Estimates for ideal, clean interfaces

[ML-predicted r²SCAN+rVV10] SiTe₂(0001)/Ta₅Si₃(211) interface: work of separation = 2.62 J/m2
[ML-predicted r²SCAN+rVV10] Pm-3m PrHg(110) on Pa-3 SrN2O6(110) (remark: this method failed a lab check: work of separation): work of separation = 1.86 J/m2